Machine-learning estimates, not calculations

LaGaO3(110) with a LaMg2(111) overlayer was studied in surrogate r2SCAN+rVV10 (remark: this method failed a lab check: work of separation), where its work of separation equals 2.03 J/m².

Within surrogate r2SCAN+rVV10, Cmmm BiTi8O7(010) on P-3m1 La2O3(0001) (remark: this method failed a lab check: work of separation) is found to have a work of separation of 1.41 J/m².